Machine-learning estimates for real and hypothetical materials (not simulated directly).

Task: estimate the ML-DFT (r2SCAN) result for Nb$_{2}$Mo$_{6}$Ti [P$\bar{3}$m1, no. 164].
Answer: shear elastic modulus 88 GPa

Task: estimate the ML-r2SCAN+U+rVV10 result for aluminum orthoborate [P2$_{1}$/c, no. 14].
Answer: shear elastic modulus 138 GPa